Machine-learned estimates follow: all values approximate what the named method would give, and none is a calculation or measurement. Some random noise has been added.

Next is a nearest-neighbor Cr_{In}–Agᵢ pair in CuAu-type GaInAs₂ (long-range-ordered alloy), where ML-HSE06 hybrid DFT puts the pair binding energy for neutral defects (energy released on pairing) at about 0.4 eV.
The predicted E_b for neutral pair from neutral constituents (positive if bound) for interstitial B next to interstitial S in hexagonal La2O3 (P-3m1), using ML-HSE06 hybrid DFT, is about 5.7 eV.
The ML-HSE06 hybrid DFT binding energy (positive if they attract) (between neutral defects) for Nb on Si's site next to interstitial O in 4H-SiC (P63mc) is 2.8 eV.
Modelling Se on the As site adjacent to an As vacancy defect (SeAs–VAs) in CuAu-type GaInAs2 (long-range-ordered alloy) with ML-HSE06 hybrid DFT, one finds that the binding energy (positive if they attract) (between neutral defects) is 0.8 eV.
Within the ML-HSE06 hybrid DFT approximation, the association energy (neutral pair from neutral constituents, energy cost of separating the pair) for a vacancy of Si next to interstitial Cr in 3C-SiC (F-43m) takes the value 8.72 eV.
Note that the ML-HSE06 hybrid DFT binding energy (separated minus paired, all defects neutral) for a pair of adjacent defects in 1L MoSe2 comprising Pd at a site normally held by Mo and O substituting for Se is 0.6 eV.
Result for N on O's site next to Re on Cu's site in Cu2O (Pn-3m), ML-HSE06 hybrid DFT level, pairing energy for neutral pair from neutral constituents (energy cost of separating the pair): 2.27 eV.
At the ML-HSE06 hybrid DFT level, the neutral-pair binding energy for the V_S defect and one Ga atom in place of a host Mo atom on neighbouring sites in 1L MoS2 is 2.3 eV.
The complex binding energy (neutral defects, positive if bound) obtained with ML-HSE06 hybrid DFT for a vacancy on the O sublattice neighboring a Fe-on-Hf substitution in m-HfO₂ is 4.53 eV.
In ML-HSE06 hybrid DFT, the binding energy of the complex for neutral defects (positive means attraction) associated with the Ti_i-Pd_i complex in zinc-blende SiC is about 2.98 eV.
For the Eb (positive = bound) for neutral defects for an Y dopant on an Al site paired with a Ru interstitial in rhombohedral lanthanum aluminum oxide (R-3c), the ML-HSE06 hybrid DFT value is 1.1 eV.
The binding energy (positive if they attract) (between neutral defects) obtained with ML-HSE06 hybrid DFT for a vacancy of Ti next to P on Sr's site in tetragonal SrTiO3 (I4/mcm) is about 7.3 eV.
Evaluating the binding energy (positive if they attract) (between neutral defects) for Ta on Ca's site next to interstitial Li in CaF2 (Fm-3m) with ML-HSE06 hybrid DFT gives about 0.6 eV.
ML-HSE06 hybrid DFT puts the association energy (positive = bound) for neutral pair from neutral constituents for a vacancy on the Ga sublattice neighboring interstitial Hf in zinc blende AsGa at 4.10 eV.
The ML-HSE06 hybrid DFT association energy (neutral defects, positive means attraction) for a complex of a Cr interstitial defect and a Co interstitial defect (Cr$_\text{i}$–Co$_\text{i}$) in magnesium monoxide is 3.6 eV.
Entry for a complex of a Mg-for-In substitution and Fe in an interstitial position in ZB indium phosphide: ML-HSE06 hybrid DFT binding energy of the complex (neutral defects, positive means attraction) = 1.2 eV.
Checked the ML-HSE06 hybrid DFT binding energy of the complex (neutral pair from neutral constituents, positive if bound) for Mg on Ge's site next to interstitial Ru in rutile GeO2 (P42/mnm) and got about 5.02 eV.
